Surrogate-model predictions

* Fe (110) bonded to Nb2C (01−11) (anti-CdI2 structure): ML-predicted r2SCAN+rVV10 (remark: this method has passed no lab check, and failed one on pairs that react) work of separation W_sep 4.2 J m⁻²
* tetragonal HfO2 (100) deposited on tetragonal K2PdCl4 (201): ML-predicted r2SCAN+rVV10 work of separation W_sep 0.6 J m⁻²
* Pm-3m TmTl(111) on P63/mmc Zn(0001): ML-predicted r2SCAN+rVV10 work of separation W_sep 1.8 J m⁻²
* bcc Cs (111) deposited on fcc Pt (110): ML-predicted r2SCAN+rVV10 work of separation W_sep 1.7 J m⁻²
* β-WP2 (010) deposited on orthorhombic Rb2PtS2 (001): ML-predicted r2SCAN+rVV10 (remark: this method failed a lab check: work of separation) work of separation W_sep 0.5 J m⁻²
* orthorhombic TiSi (210) deposited on antiperovskite Na3OCl (100): ML-predicted r2SCAN+rVV10 (remark: this method failed a lab check: work of separation) work of separation W_sep 1.3 J m⁻²
* Sn(100) on N-ended Ta2N(11−21) (ε-Fe2N structure): ML-predicted r2SCAN+rVV10 (remark: this method has passed no lab check, and failed one on pairs that react) work of separation W_sep 1.1 J m⁻²
* cubic CoAl (110) deposited on rhombohedral Ni3Se2 (10-11): ML-predicted r2SCAN+rVV10 work of separation W_sep 2 J m⁻²
* tetragonal SnO2 (100) deposited on tetragonal Sr2ZnN2 (001): ML-predicted r2SCAN+rVV10 work of separation W_sep 1 J m⁻²
* tetragonal Sr2ZnN2 (110) deposited on rhombohedral SrCN2 (11-20): ML-predicted r2SCAN+rVV10 work of separation W_sep 0.8 J m⁻²
* cubic ErAuSn (110) deposited on cubic BaO (100): ML-predicted r2SCAN+rVV10 work of separation W_sep 1.1 J m⁻²
* tetragonal Zr9S2 (001) deposited on rock-salt PaN (100): ML-predicted r2SCAN+rVV10 work of separation W_sep 2.5 J m⁻²
* La (111) bonded to CaMoO4 (112) (scheelite structure): ML-predicted r2SCAN+rVV10 (remark: this method failed a lab check: a work of adhesion's change between two substrates) work of separation W_sep 1.7 J m⁻²
* orthorhombic CrB (010) deposited on rhombohedral Ni3Se2 (11-20): ML-predicted r2SCAN+rVV10 work of separation W_sep 4.6 J m⁻²
* Ni (111) bonded to CeO2 (110) (fluorite structure): ML-predicted r2SCAN+rVV10 (remark: this method failed a lab check: a work of adhesion's change between two substrates) work of separation W_sep 1.6 J m⁻²
* P6/mmm SrPd5(10-10) on P4/nmm BaHBr(001): ML-predicted r2SCAN+rVV10 (remark: this method failed a lab check: work of separation) work of separation W_sep 0.7 J m⁻²